Properties predicted by machine learning for real and hypothetical materials.

| Compound | Space group | Theory | Reflectance (450 nm) [%] |
|---|---|---|---|
| CrSiAsO | Pmc21 | ML-r2SCAN | 42.0 |
| rhombohedral Ba₄La₂Ge | R3̄m | ML-r2SCAN | 50.6 |
| cubic FeNiCoCu | F4̄3m | ML-r2SCAN | 61.0 |
| tetragonal ScMoAu₂ | I4/mmm | ML-r2SCAN | 53.0 |